Estimates only: a machine-learned model predicted what each named method would give, and no value below is a calculation or measurement. Some random noise has been added.

Based on estimated HSE06, the binding energy (cost of moving the two defects far apart, all species neutral) for fluorite CeO2 containing As at a site normally held by O and one Hf atom in an interstitial position as nearest neighbours is estimated at 1.9 eV.
Based on estimated HSE06, the neutral complex binding energy for Ga on the Hf sublattice with one Mo atom in an interstitial position as its nearest neighbour in hafnon, HfSiO4 is estimated at 6.65 eV.
As for Br occupying one O site and an extra F atom between lattice sites in adjacent positions in the zircon, ZrSiO4 lattice (remark: all defects neutral), the pairwise binding energy with estimated HSE06 comes out at 4.20 eV.
Modelling the Cl-on-S substitution adjacent to interstitial Pd in bulk 2H-WS2 with estimated HSE06, one finds that the binding energy (neutral pair relative to its separate neutral parts, positive if bound) is about 0.1 eV.
For the pairing energy (isolated neutral defects minus neutral pair, positive if bound) for a defect pair in monolayer MoS2 with the Cr_Mo substitutional defect next to the Mo monovacancy, the estimated HSE06 value is 0.75 eV.
The estimated HSE06 data give the pair binding strength (energy by which the neutral pair lies below its separate neutral constituents) for the Zr_i defect adjacent to an interstitial F atom in La2O3 (P-3m1) as 4.2 eV.
Based on estimated HSE06, the neutral complex binding energy for fluorite CeO2 containing one Cl atom in place of a host O atom and the Ru interstitial as nearest neighbours is estimated at 0.0 eV.
The predicted pair binding strength (energy by which the neutral pair lies below its separate neutral constituents) for the C_Mg substitutional defect and an empty O lattice site in adjacent positions in the MgO (Fm-3m) lattice, using estimated HSE06, is 1.77 eV.
The value we adopt for the estimated HSE06 pair binding energy of the first-neighbour pair formed by S at an interstitial site and substitutional La on the In site in crystalline InGaZnO4, with Ga and Zn ordered in rows (remark: all defects neutral) is 0.4 eV.
Evaluating the pair dissociation energy (energy needed to split the neutral pair into isolated neutral defects) for a single C interstitial and Sn at a site normally held by Ge on neighbouring sites in rutile GeO2 with estimated HSE06 gives -0.8 eV.
What does estimated HSE06 give for the binding energy (separated minus paired, all defects neutral) of a single C atom replacing O in the first coordination shell of Pd at a site normally held by Zr in ZrO2? about 3.52 eV.
The value we adopt for the estimated HSE06 neutral complex binding energy of In substituting for Ca adjacent to the F vacancy in CaF2 is -0.51 eV.
The estimated HSE06 result for the defect binding energy (pair and separate parts all uncharged, positive means bound) of a single H interstitial and one Fe atom in an interstitial position in adjacent positions in the monoclinic HfO2 lattice is 1.3 eV.
The estimated HSE06 number for the binding energy (cost of moving the two defects far apart, all species neutral) of Li at a site normally held by Al with an interstitial Mo atom as its nearest neighbour in LaAlO3 is about 7.25 eV.
Estimated HSE06 binding energy (separated minus paired, all defects neutral) for one Al atom in an interstitial position with one As atom in place of a host N atom as its nearest neighbour in GaN: 0.2 eV.
[estimated HSE06] The pair binding energy (energy of the isolated neutral defects minus that of the neutral pair) for a defect pair in WS2 (P63/mmc) with P at a site normally held by S next to substitutional Re on the W site is 0.6 eV.
